Estimates for ideal, clean interfaces

Within estimated r²SCAN+rVV10, CoSi₂ (111) on top of NaScO₂ (101̄4) (remark: this method failed a lab check: work of separation) is found to have a work of separation (WoS) of 1.01 J m-2.

MgI₂ (0001) on top of BaF₂ (111) was studied in estimated r²SCAN+rVV10, where its work of separation (WoS) equals 0.25 J m-2.

Within estimated r²SCAN+rVV10, hexagonal Co (101̄1) on top of Ge₂ON₂ (010) (remark: this method failed a lab check: work of separation) is found to have a work of separation (WoS) of 2.62 J m-2.

Cu (111) on top of monoclinic MoTe₂ (001) was studied in estimated r²SCAN+rVV10, where its work of separation (WoS) equals 1.16 J m-2.

LaRh₂ (100) on top of LuIr₂ (100) was studied in estimated r²SCAN+rVV10, where its work of separation (WoS) equals 4.57 J m-2.

Within estimated r²SCAN+rVV10, Sn (100) on top of SrVO₃ (110) (remark: this method has passed no lab check, and failed one on pairs that react) is found to have an interfacial cleavage energy of 0.62 J m-2.

W₂B (101) on top of WSi₂ (001) was studied in estimated r²SCAN+rVV10, where its work of separation (WoS) equals 4.71 J m-2.

Fm-3m SnF3(100) on Pm-3m BaZrO3(100) was studied in estimated r²SCAN+rVV10, where its work of separation (WoS) equals 1.28 J m-2.